1. Cr5C3Pb2 [R-3m, rhombohedral]: ML-r2SCAN worst-axis ρ0λ 80 ×10⁻¹⁶ Ω m²